Within ML-r2SCAN meta-GGA, the (111) facet of BaTa6O16 (Amm2, no. 38) (from the bulk band edges) is found to have an ionization energy of 6.8 eV.